ML-r²SCAN+rVV10 gives Zr42Ta35Te23 glass (remark: a learned potential made the glass) a density of 9.49 g/cm^3.

ML-r²SCAN+rVV10 predicts that amorphous Ni68Si32 oxynitride with 58% N (remark: a learned potential made the glass) has a density of 4.50 g/cm^3.

ML-r²SCAN+rVV10 gives Hf0.91Sc0.09O1.422N0.355 glass (remark: a learned potential made the glass) a density of 9.35 g/cm^3.

ML-r²SCAN+rVV10 gives (Bi2O3)0.562(PbO)0.438 glass (remark: a learned potential made the glass) a density of 8.24 g/cm^3.

ML-r²SCAN+rVV10 gives (SnO2)0.64(ZrO2)0.36 glass (remark: a learned potential made the glass) a density of 6.14 g/cm^3.

ML-r²SCAN+rVV10 gives (SiO2)0.876(P2O5)0.079(Al2O3)0.045 glass (remark: a learned potential made the glass) a density of 2.26 g/cm^3.

ML-r²SCAN+rVV10 gives (HfO2)0.738(SiO2)0.185(ZnO)0.051(Ga2O3)0.026 glass (remark: a learned potential made the glass) a density of 7.85 g/cm^3.

ML-r²SCAN+rVV10 gives (B2O3)0.55(Ta2O5)0.252(SiO2)0.198 glass (remark: a learned potential made the glass) a density of 3.96 g/cm^3.

ML-r2SCAN gives La56Cu44 glass (remark: a learned potential made the glass) a density of 6.78 g/cm^3.

ML-r²SCAN+rVV10 gives (B2O3)0.297(Al2O3)0.266(TeO2)0.438 glass (remark: a learned potential made the glass) a density of 3.59 g/cm^3.

ML-r2SCAN gives Co37Nb23Fe9B31 glass (remark: a learned potential made the glass) a density of 7.98 g/cm^3.

ML-r²SCAN+rVV10 gives As15Sb6Te73S6 glass (remark: a learned potential made the glass) a density of 5.51 g/cm^3.

ML-r²SCAN+rVV10 predicts that amorphous Si87Hf13 oxynitride with 64% N (remark: a learned potential made the glass) has a density of 3.82 g/cm^3.

ML-r2SCAN predicts that amorphous Mo66La21Mg13 (remark: a learned potential made the glass) has a density of 7.65 g/cm^3.

ML-r²SCAN+rVV10 gives amorphous Ba60Te40 oxynitride with 33% N (remark: a learned potential made the glass) a density of 5.22 g/cm^3.

ML-r²SCAN+rVV10 predicts that Ge20As12Sb43S25 glass (remark: a learned potential made the glass) has a density of 5.01 g/cm^3.

ML-r²SCAN+rVV10 gives (B2O3)0.316(SiO2)0.605(ZrO2)0.079 glass (remark: a learned potential made the glass) a density of 2.21 g/cm^3.

ML-r²SCAN+rVV10 gives Ag13Te78Se9 glass (remark: a learned potential made the glass) a density of 6.19 g/cm^3.

ML-r²SCAN+rVV10 predicts that amorphous Si56Ba44 oxynitride with 15% N (remark: a learned potential made the glass) has a density of 4.16 g/cm^3.

ML-r²SCAN+rVV10 gives (TiO2)0.802(B2O3)0.198 glass (remark: a learned potential made the glass) a density of 3.32 g/cm^3.

ML-r²SCAN+rVV10 predicts that Ge7As24Se69 glass (remark: a learned potential made the glass) has a density of 4.31 g/cm^3.

ML-r²SCAN+rVV10 predicts that Ge40Te44Se16 glass (remark: a learned potential made the glass) has a density of 5.19 g/cm^3.

ML-r²SCAN+rVV10 gives As28Te72 glass (remark: a learned potential made the glass) a density of 5.51 g/cm^3.

ML-r²SCAN+rVV10 predicts that (SnO2)0.738(ZnO)0.236(Ga2O3)0.015(Al2O3)0.01 glass (remark: a learned potential made the glass) has a density of 6.35 g/cm^3.

ML-r²SCAN+rVV10 predicts that amorphous Ga48B28Al24 oxide (remark: a learned potential made the glass) has a density of 3.89 g/cm^3.

ML-r²SCAN+rVV10 predicts that In7Te33Se60 glass (remark: a learned potential made the glass) has a density of 5.08 g/cm^3.

ML-r²SCAN+rVV10 predicts that (Ta2O5)0.515(TiO2)0.273(GeO2)0.212 glass (remark: a learned potential made the glass) has a density of 6.54 g/cm^3.

ML-r²SCAN+rVV10 gives (MgO)0.65(WO3)0.35 glass (remark: a learned potential made the glass) a density of 5.09 g/cm^3.

ML-r²SCAN+rVV10 predicts that (La2O3)0.578(HfO2)0.276(Y2O3)0.078(Ta2O5)0.069 glass (remark: a learned potential made the glass) has a density of 6.82 g/cm^3.

ML-r²SCAN+rVV10 gives amorphous Si37Ge22B22La19 oxynitride with 17% N (remark: a learned potential made the glass) a density of 3.74 g/cm^3.

ML-r²SCAN+rVV10 gives Ga15Sb26Se59 glass (remark: a learned potential made the glass) a density of 5.05 g/cm^3.

ML-r²SCAN+rVV10 predicts that Ge37As15Se48 glass (remark: a learned potential made the glass) has a density of 4.60 g/cm^3.